{"formula": "Pb10Au3Fe17", "sg": "P2_1/m, No. 11", "case": "neutral missing iron atom, under iron-rich conditions", "xc": "ML-r²SCAN+rVV10", "formation energy [eV]": 0.38}
{"formula": "LiHgAl3Si3O12", "sg": "P-3, No. 147", "xc": "ML-r2SCAN", "estimated band gap [eV]": 3.19}
{"formula": "a-Nb0.54Si0.46O1.71N0.37", "xc": "an ML model of a learned potential", "density [g/cm³]": 3.75}
{"formula": "CuPd(110) on C(111) (diamond structure)", "xc": "ML-r²SCAN+rVV10 with HSE06 band edges", "electron barrier [eV]": 3.86}
{"formula": "CaAl9Zn7In", "sg": "P-6m2, No. 187", "xc": "ML-r2SCAN", "bulk modulus [GPa]": 76}
{"formula": "GaAs0.0625Sb0.9375/Al0.25Ga0.75As0.4375P0.5625 on a (001) InP substrate", "xc": "ML-HSE06+SOC", "remark": "this method failed a lab check", "hole barrier from the first layer into the second [eV]": 0.88}
{"formula": "YbCo2Al8", "sg": "Pbam, No. 55", "xc": "ML-r2SCAN", "plasma frequency [eV]": 2.53}
{"formula": "In0.75Ga0.25As/In0.5Ga0.5As0.4375Sb0.5625 on a (001) InP substrate", "xc": "ML-HSE06+SOC", "remark": "this method failed a lab check", "electron barrier from the first layer into the second [eV]": 0.46}
{"formula": "cubic HfRu (100)/orthorhombic CaZrO3 (010) stack", "xc": "ML-r²SCAN+rVV10 with HSE06 band edges", "remark": "this method failed a lab check", "electron barrier [eV]": 1.48}
{"formula": "cubic MgSe (100) covered by tetragonal LaCuOS (001)", "xc": "ML-r²SCAN+rVV10", "remark": "this method failed a lab check", "work of separation [J/m²]": 0.95}
{"formula": "SrCaMgTeO6", "sg": "P-6c2", "xc": "ML-r2SCAN", "electronic permittivity": 3.27}
{"formula": "caesium astatide (CsAt)", "sg": "Fm-3m, No. 225", "xc": "ML-r²SCAN+rVV10", "hole mass [m_e]": 2.08}